Approximate values: calculated results with some random noise added.

For the pair binding energy (Ge<sub>Al</sub><sup>-</sup> + Zn<sub>Al</sub><sup>-</sup> → (Ge<sub>Al</sub>–Zn<sub>Al</sub>)<sup>2-</sup>, isolated defects minus complex) for Ge on Al's site next to Zn on Al's site in alpha-Al2O3 (R-3c), the approximate DFT-r2SCAN value is -0.31 eV.
If approximate DFT-HSE06 is used for the N<sub>i</sub>–B<sub>Al</sub> pair in wurtzite AlN (remark: the host may rearrange around B_Al–N_i(-3); B_Al–N_i(-3) may not be converged), the resulting pair binding energy (B<sub>Al</sub><sup>0</sup> + N<sub>i</sub><sup>3-</sup> → (B<sub>Al</sub>–N<sub>i</sub>)<sup>3-</sup>, isolated defects minus complex) is 1.41 eV.
What does approximate DFT-HSE06 give for the pair binding energy (Te<sub>As</sub><sup>+</sup> + H<sub>i</sub><sup>+</sup> → (Te<sub>As</sub>–H<sub>i</sub>)<sup>2+</sup>, isolated defects minus complex) of Te on As's site next to interstitial H in zinc-blende AlAs (F-43m) (remark: Te_As–H_i(+2) is lower with its parts further apart)? -0.10 eV.
Question: For In on Ga's site next to In on Ga's site in β-Ga2O3 (C2/m), what is the pair binding energy (In<sub>Ga</sub><sup>0</sup> + In<sub>Ga</sub><sup>0</sup> → (In<sub>Ga</sub>–In<sub>Ga</sub>)<sup>0</sup>, isolated defects minus complex) in approximate DFT-HSE06? Answer: about -0.09 eV.
The approximate DFT-HSE06 number for the pair binding energy (Fermi level in the middle of the gap, isolated defects minus complex) of the Ti<sub>Hf</sub>–Si<sub>Hf</sub> pair in baddeleyite-type HfO<sub>2</sub> is about 0.3 eV.
Applied to Li on Zn's site next to Li on Zn's site in wurtzite ZnO (P63mc) (remark: a level of Li_Zn(0) may be missing; Li_Zn probably holds its hole too weakly here), approximate PBE0 gives the pair binding energy (Li<sub>Zn</sub><sup>-</sup> + Li<sub>Zn</sub><sup>0</sup> → (Li<sub>Zn</sub>–Li<sub>Zn</sub>)<sup>-</sup>, isolated defects minus complex) as about -0.10 eV.
The approximate DFT-HSE06 data give the pair binding energy (Fermi level at the conduction band minimum, isolated defects minus complex) for the Sr<sub>Hf</sub>–La<sub>Hf</sub> pair in monoclinic HfZrO<sub>4</sub> (Pc, No. 7, compositionally ordered alloy) as about -0.4 eV.
Result for the H<sub>i</sub>–O<sub>F</sub> pair in α-CaF<sub>2</sub> (remark: the host may rearrange around O_F(+2)), approximate DFT-HSE06 level, pair binding energy (Fermi level at the host's own trapped hole's level, isolated defects minus complex): about -0.8 eV.
The entry for the N<sub>O</sub>–In<sub>Hf</sub> pair in monoclinic HfO<sub>2</sub> records the approximate PBE0 pair binding energy (In<sub>Hf</sub><sup>-</sup> + N<sub>O</sub><sup>2+</sup> → (In<sub>Hf</sub>–N<sub>O</sub>)<sup>+</sup>, isolated defects minus complex) as about 1.18 eV.
The short answer is that the approximate DFT-HSE06 pair binding energy (Fermi level in the middle of the gap, isolated defects minus complex) for the Va<sub>Al</sub>–S<sub>N</sub> pair in wurtzite AlN (P6<sub>3</sub>mc, No. 186) (remark: S_N–v_Al can rearrange into a lower defect; v_Al can rearrange into a lower defect) is 3.3 eV.
The approximate DFT-r2SCAN data give the pair binding energy (Ga<sub>As</sub><sup>2-</sup> + Se<sub>As</sub><sup>+</sup> → (Ga<sub>As</sub>–Se<sub>As</sub>)<sup>-</sup>, isolated defects minus complex) for Ga on As's site next to Se on As's site in zinc-blende GaAs (F-43m) as about 0.2 eV.
The approximate PBE0 data give the pair binding energy (Ca<sub>Zr</sub><sup>0</sup> + Hf<sub>Zr</sub><sup>0</sup> → (Ca<sub>Zr</sub>–Hf<sub>Zr</sub>)<sup>0</sup>, isolated defects minus complex) for Ca on Zr's site next to Hf on Zr's site in monoclinic ZrO2 (P21/c) (remark: the host may rearrange around Ca_Zr–Hf_Zr(0); the host may rearrange around Ca_Zr(0)) as 0.13 eV.
The approximate PBE0 value of the pair binding energy (Hf<sub>Al</sub><sup>+</sup> + Li<sub>Al</sub><sup>0</sup> → (Hf<sub>Al</sub>–Li<sub>Al</sub>)<sup>+</sup>, isolated defects minus complex) for the Li<sub>Al</sub>–Hf<sub>Al</sub> pair in wurtzite AlN is about 0.70 eV.
